Task: estimate the ML-r²SCAN shifted to the HSE06 gap result for monoclinic Cu$_2$CaF$_6$ (space group C2/m).
Answer: onset of direct absorption at 10 per μm 5.6 eV